Neural-network predictions.

ML-r²SCAN predicts that C8H5FeNO2S (P-1) has an ε(0) of 4.46.